Surrogate-model predictions

surrogate r2SCAN+rVV10 run on hexagonal WS2(0001) covered by cubic PrCd(111) (remark: this method failed a lab check: work of separation) finished: interfacial work of separation = 1.2 J/m^2